Estimates for ideal, clean interfaces

Task: estimate the estimated r2SCAN+rVV10 result for Cmcm Zr3AlN(001) on Pm-3m CsBr(110) (remark: this method failed a lab check: work of separation).
Answer: work of interfacial separation 0.77 J/m2

Task: estimate the estimated r2SCAN+rVV10 result for trigonal BaMg₂Bi₂ (0001) with a rhombohedral RbSmSe₂ (0001) overlayer.
Answer: work of interfacial separation 0.26 J/m2

Task: estimate the estimated r2SCAN+rVV10 result for V (110) on top of MgF₂ (101) (remark: this method failed a lab check: a work of adhesion's change between two substrates).
Answer: work of separation (WoS) 0.94 J/m2

Q: What does estimated r2SCAN+rVV10 give for cubic LaN (100) with a cubic Mo₃Si (100) overlayer (remark: this method failed a lab check: work of separation)?
A: The work of interfacial separation is 2.15 J/m2.

Q: What does estimated r2SCAN+rVV10 give for trigonal SrMg₂As₂ (0001) with an orthorhombic YSi (010) overlayer (remark: this method failed a lab check: work of separation)?
A: The work of interfacial separation is 1.41 J/m2.

Task: estimate the estimated r2SCAN+rVV10 result for hexagonal NdGa₂ (101̄2) with a tetragonal CuAl₂ (211) overlayer.
Answer: work of interfacial separation 2.43 J/m2

Q: What does estimated r2SCAN+rVV10 give for P21/m Ir4Si5(001) on F-43m SiC(110) (remark: this method failed a lab check: work of separation)?
A: The work of interfacial separation is 3.2 J/m2.

Task: estimate the estimated r2SCAN+rVV10 result for tetragonal AlGaAs₂ (001) [zincblende (100)] with an orthorhombic CoB (210) overlayer (remark: this method failed a lab check: work of separation).
Answer: work of interfacial separation 1.74 J/m2

Task: estimate the estimated r2SCAN+rVV10 result for tetragonal RbAlF₄ (100) with a C49 ZrSi₂ (010) overlayer (remark: this method failed a lab check: work of separation).
Answer: work of interfacial separation 0.83 J/m2

Task: estimate the estimated r2SCAN+rVV10 result for tetragonal BaTe₂ (101) with a monoclinic Nb₆C₅ (111̄) overlayer (remark: this method failed a lab check: work of separation).
Answer: work of interfacial separation 2.36 J/m2

Task: estimate the estimated r2SCAN+rVV10 result for hexagonal Hf₅Ge₃ (101̄0) with a hexagonal Zr₅Si₃ (101̄0) overlayer.
Answer: work of interfacial separation 4.91 J/m2

Task: estimate the estimated r2SCAN+rVV10 result for orthorhombic Cu₃Sn (100) with a tetragonal InBi (102) overlayer.
Answer: work of interfacial separation 1.14 J/m2